Approximate values from a learned model for known or invented materials.

At the ML-r²SCAN level, amorphous Si50Mg28Y22 oxynitride with 31% N (remark: a learned potential made the glass) shows an estimated energy gap including band tails of 3.5 eV. According to ML-r2SCAN+rVV10, the (010) surface of AsBiCu2Rb4 [Amm2] has an E_vac − E_VBM of 1.8 eV. At the ML-r2SCAN+rVV10 level, BaB2(CO3)2(OH)4·3H2O [P-1] shows a G of 15 GPa. According to ML-RPBE, the (100) surface of ScPd4Cu6Pt2 [Cm] has an E_ads(O) from RPBE of 0.2 eV.